Properties predicted by machine learning for known or invented materials (not first-principles results)

Crystal	Space group	Case	Theory	Result
F7LaSn(10-2)	#14	from the bulk band edges	ML-hybrid DFT (HSE06)	ionization potential 11.47 eV
BaLiScSe3	#11	-	ML-r2SCAN+rVV10	estimated bandgap 1.42 eV
AuPd6Sc6Zn(100)	#12	-	ML-DFT (r2SCAN)	surface energy 1.33 J m⁻²
scandium trialuminide (111) coating on magnesium fluoride (101) (rutile structure)	-	-	ML-r2SCAN+rVV10 with HSE06 band edges	E_c − E_F at the interface 2.66 eV